Estimated by a model fitted to DFT

Lithium on the molybdenum site paired with a molybdenum vacancy in 2H-MoS2 in P63/mmc was studied in surrogate HSE06, where its neutral-state association energy equals 2.1 eV.
A complex of Zn on the Hf site and an extra, interstitial Mn atom in hafnon (HfSiO4) was studied in ML-estimated HSE06, where its E_B (neutral) equals 8.17 eV.
A complex of an extra N atom between lattice sites and the Al_Si substitutional defect at nearest-neighbour separation in 4H-SiC was studied in surrogate HSE06, where its binding energy for Al_Si(0) + N_i(+1) → Al_Si–N_i(+1) equals 1.39 eV.
Within estimated HSE06, Sn migration by the interstitial mechanism in ZrO2 in P21/c (monoclinic, charge +2) is found to have an energy barrier for diffusion (excluding formation) of 2.36 eV.
Within ML-estimated HSE06 hybrid DFT, a substitutional tin dopant adjacent to a substitutional vanadium dopant in C in Fd-3m is found to have a binding energy (positive if they attract) (Sn_C(0) + vanadium_C(+1) + h⁺ → Sn_C–vanadium_C(+2)) of 0.29 eV.
The Be interstitial in the first coordination shell of N substituting for Ge in zinc-blende SiGe (an ordered alloy) was studied in ML-estimated HSE06, where its charge-conserving binding energy for N_Ge(+1) + Be_i(0) → N_Ge–Be_i(+1) equals 1.73 eV.
The first-neighbour pair formed by C at a site normally held by O and substitutional F on the O site in A-type La2O3 was studied in ML-HSE06, where its binding energy for E_F pinned at the conduction band's bottom equals 0.15 eV.
The 1NN complex of H at an interstitial site with a single Mg atom replacing Ge in quartz-type GeO2 was studied in ML-HSE06, where its binding energy at E_F = the host's own trapped hole's level equals -0.15 eV.